Neural-network predictions for real and hypothetical materials (not simulated directly).

Mg(0001) on NaF(001) (rock salt structure) by ML-r2SCAN+rVV10 (remark: this method failed a lab check) → work of separation 0.2 J/m²
Al(111) on N-ended Ta2N(11−21) (ε-Fe2N structure) by ML-r2SCAN+rVV10 (remark: this method failed a lab check) → work of separation 2.2 J/m²
NiAl(110) on ZrSi2(001) by ML-r2SCAN+rVV10 (remark: this method failed a lab check) → work of separation 2.7 J/m²
Y(0001) on LaScO3(100) by ML-r2SCAN+rVV10 (remark: this method failed a lab check) → work of separation 1.9 J/m²
Cu(111) on HfGeO4(112) by ML-r2SCAN+rVV10 (remark: this method failed a lab check) → work of separation 1.6 J/m²
Zn(0001) on KCl(001) by ML-r2SCAN+rVV10 (remark: this method failed a lab check) → work of separation 0.3 J/m²
W(110) on MoC(10−10) by ML-r2SCAN+rVV10 (remark: this method failed a lab check) → work of separation 6.1 J/m²
Cu3Au(111) on SrO(001) by ML-r2SCAN+rVV10 (remark: this method failed a lab check) → work of separation 0.9 J/m²